| formula | symmetry | method | E_coh per atom [eV atom⁻¹] |
|---|---|---|---|
| Rb3WO3F3 | No. 146 | ML-r2SCAN meta-GGA | 4.86 |
| LaIn7Al5 | No. 44 | ML-r2SCAN meta-GGA | 3.02 |
| Ba3Ge2S2 | No. 13 | ML-r2SCAN meta-GGA | 4.38 |
| Ti6WC4 | No. 63 | ML-r2SCAN meta-GGA | 6.84 |
| Y8Zr4Cr4Tc7Ru | Cmmm | ML-r2SCAN meta-GGA | 5.23 |
| Ba6As2NTe | No. 14 | ML-r2SCAN+rVV10 | 3.93 |
| Co4ZrMo5 | No. 123 | ML-r2SCAN meta-GGA | 5.21 |
| BaSnCaCu | No. 99 | ML-r2SCAN meta-GGA | 3.22 |
| LiNa5I6 | No. 156 | ML-r2SCAN+rVV10 | 2.74 |
| ZrMo2O6 | Fmmm | ML-r2SCAN+rVV10 | 6.52 |
| Mg2IrB2 | No. 127 | ML-r2SCAN meta-GGA | 4.84 |
| Sc2Mn3Zn5Cr15 | Ibam | ML-r2SCAN meta-GGA | 3.07 |
| K3Ca2NpO6 | No. 12 | ML-r2SCAN meta-GGA | 5.08 |
| BaZnAsTe4 | P-1 | ML-r2SCAN meta-GGA | 2.86 |
| Co4GeSi | No. 31 | ML-r2SCAN meta-GGA | 4.76 |
| CoGa7Sb8 | No. 216 | ML-r2SCAN+rVV10 | 3.16 |